Machine-learning estimates for possibly hypothetical materials

Calculations on La3CoPt [No. 38] with ML-r²SCAN yield a predicted band gap of 0.00 eV.